Estimates only: a machine-learned model predicted what each named method would give, and no value below is a calculation or measurement. Some random noise has been added.

In ML-HSE06, the defect-pair binding energy associated with a pair of adjacent defects in WS2 (P63/mmc) comprising a vacancy left by a missing S atom and Cr substituting for W (remark: all defects neutral) is 0.7 eV.
Applied to Be on the Si sublattice where Sc3Si5 meets SiGe(110) (remark: an idealized interface), ML-r2SCAN gives the best-site segregation energy (interface minus semiconductor interior) as -1.34 eV.
Our ML-r2SCAN+rVV10 estimate of the relaxed separation energy per unit area for Sn(100) on Ga-ended 211 MAX-type Ti2GaC(0001) with 8.2 atoms/nm² of O trapped beneath the film (remark: this method has passed no lab check, and failed one on pairs that react) is 0.5 J/m2.
With ML-r2SCAN, the interfacial segregation energy (energy at the preferred interface site, taking the semiconductor interior as zero) for P substituting for Si at the plane of contact between IrO2 and SiGe(001) (remark: an idealized interface) is about -1.0 eV.
With exchange and correlation described by ML-r2SCAN, the relaxed separation work (lower of the values for leaving the impurity on the film or on the substrate) for Sn(100) on α-cristobalite-type SiO2(111) with 10.5 atoms/nm² of Cl between them (remark: not checked against measurements) is 0.14 J/m2.
With ML-HSE06, the interstitial detachment energy (cost of moving the added interstitial far from the cluster, all species neutral) for the Au_i defect held at a vacancy whose nearest neighbours include two Mg in germanium is 3.04 eV.
For the association energy (energy released on pairing, with all species neutral) of a single Bi atom replacing Ge and Ta substituting for Ge on neighbouring sites in SiGe, ordered as zinc blende (the real alloy is random), ML-HSE06 yields 0.5 eV.
In this work, the pair binding energy for an extra Pt atom between lattice sites with the Al interstitial as its nearest neighbour in ZnS (F-43m) (remark: all defects neutral) at the ML-HSE06 level is 2.00 eV.
ML-HSE06 neutral-state binding energy for monolayer MoS2 containing an extra H atom on the monolayer and Re occupying one Mo site as nearest neighbours: 1.3 eV.
System: the nearest-neighbour pair of a vacancy on the Hf sublattice and Co at a site normally held by Hf in HfO2 (Pca21); functional: ML-HSE06; pair dissociation energy (energy needed to split the neutral pair into isolated neutral defects): 0.1 eV.
